Y₂Sc₂GaCuNi in No. 166
functional: ML-r2SCAN meta-GGA
density: 5.30 g/cm³

LiYbP₄O₁₂ in No. 15
functional: ML-r2SCAN meta-GGA
density: 3.75 g/cm³

ZrSe in P2
functional: ML-r2SCAN meta-GGA
density: 6.88 g/cm³

W7Bi6InO21 in R-3
functional: ML-r2SCAN meta-GGA
density: 10.0 g/cm³

hexagonal Hg₂NBr
functional: ML-r2SCAN+rVV10
density: 8.72 g/cm³

Li₂Pt₃In in No. 166
functional: ML-r2SCAN meta-GGA
density: 12.1 g/cm³

RaCuO₂ in No. 5
functional: ML-HSE06+D3
density: 7.81 g/cm³

V₁₅As₉PPd₈ in No. 44
functional: ML-r2SCAN meta-GGA
density: 7.77 g/cm³